Estimates for ideal, clean interfaces

1. trigonal PtS2(0001)/rhombohedral Ba3Nb2O8(0001) stack: ML-r2SCAN+rVV10 interface separation energy 0.34 J m-2
2. Cmcm BaZnOS(001) on F-43m GaSb(100): ML-r2SCAN+rVV10 interface separation energy 0.59 J m-2
3. La(001)–rutile-type OsO2(110) interface: ML-r2SCAN+rVV10 (remark: this method has passed no lab check, and failed one on pairs that react) work of interfacial separation per unit area 4.59 J m-2
4. tetragonal YB4(001)/wolframite InNbO4(010) stack: ML-r2SCAN+rVV10 (remark: this method failed a lab check: work of separation) interface separation energy 2.77 J m-2
5. C2/m NbTe2(20-1) on P-3m1 CaMg2As2(0001): ML-r2SCAN+rVV10 (remark: this method failed a lab check: work of separation) interface separation energy 0.54 J m-2
6. tetragonal Hf2Ge(101)/rutile IrO2(110) stack: ML-r2SCAN+rVV10 interface separation energy 4.24 J m-2
7. B27-TiB(001)/rhombohedral CaSnF6(01-12) stack: ML-r2SCAN+rVV10 (remark: this method failed a lab check: work of separation) interface separation energy 3.63 J m-2
8. γ′-Cu3Al(001)/cubic Nb3Pt(100) stack: ML-r2SCAN+rVV10 interface separation energy 3.84 J m-2
9. hexagonal MoC(10-10)/bcc Nb(110) stack: ML-r2SCAN+rVV10 interface separation energy 6.46 J m-2
10. hexagonal Hf5Si3(10-10)/orthorhombic Ru5Si3(010) stack: ML-r2SCAN+rVV10 interface separation energy 4.82 J m-2
11. tetragonal YSi2(103)/B2 HoRh(100) stack: ML-r2SCAN+rVV10 interface separation energy 3.84 J m-2
12. fluorite-type NiSi2(110)/tetragonal Bi2O2Se(103) stack: ML-r2SCAN+rVV10 (remark: this method failed a lab check: work of separation) interface separation energy 1.15 J m-2
13. tetragonal KAlF4(001)/cubic K2SnCl6(100) stack: ML-r2SCAN+rVV10 interface separation energy 0.21 J m-2
14. P42/mnm Ti2N(210) on Im-3m Mo(100): ML-r2SCAN+rVV10 interface separation energy 4.63 J m-2
15. bcc Ta(100)/zircon-type HfSiO4(110) stack: ML-r2SCAN+rVV10 (remark: this method failed a lab check: work of separation) interface separation energy 1.69 J m-2
16. I4/mcm Ir3Si(110) on Fm-3m Pd(111): ML-r2SCAN+rVV10 interface separation energy 4.47 J m-2